Estimated by a model fitted to DFT

ML-predicted r²SCAN+rVV10 run on Ru(0001) coating on W2B(101) (remark: this method has passed no lab check, and failed one on pairs that react) finished: work of separation = 5.5 J/m^2
ML-predicted r²SCAN+rVV10 run on cubic CoSi(100)/tetragonal Ba2CaWO6(110) stack (remark: this method failed a lab check: work of separation) finished: work of separation = 1.76 J/m^2
ML-predicted r²SCAN+rVV10 run on tetragonal SnO2(100)/orthorhombic SrSi6N8(010) stack finished: work of separation = 2.43 J/m^2
ML-predicted r²SCAN+rVV10 run on orthorhombic Sr3GeO(001)/rhombohedral Cs2O(0001) stack finished: work of separation = 0.35 J/m^2
ML-predicted r²SCAN+rVV10 run on hexagonal PtSb(10-10)/rhombohedral Ni3Se2(10-11) stack finished: work of separation = 0.98 J/m^2
ML-predicted r²SCAN+rVV10 run on tetragonal TiGa3(001)/cubic CdS(100) stack (remark: this method failed a lab check: work of separation) finished: work of separation = 1.78 J/m^2
ML-predicted r²SCAN+rVV10 run on Os(0001) coating on α-cristobalite-structured SiO2(111) (remark: this method failed a lab check: a work of adhesion's change between two substrates) finished: work of separation = 0.94 J/m^2
ML-predicted r²SCAN+rVV10 run on Fm-3m Cu(111) on Pnma BaCl2(001) (remark: this method failed a lab check: work of separation) finished: work of separation = 0.54 J/m^2
ML-predicted r²SCAN+rVV10 run on TiSi2(010) [Fddd]/hexagonal CdS(0001)B stack (remark: this method failed a lab check: work of separation) finished: work of separation = 1.11 J/m^2
ML-predicted r²SCAN+rVV10 run on orthorhombic RuB2(001)/hexagonal Ru(0001) stack finished: work of separation = 3.93 J/m^2
ML-predicted r²SCAN+rVV10 run on tetragonal CoGa3(001)/cubic BaS(100) stack (remark: this method failed a lab check: work of separation) finished: work of separation = 1.18 J/m^2
ML-predicted r²SCAN+rVV10 run on cubic Cr(110)/tetragonal CrO2(110) stack finished: work of separation = 3.03 J/m^2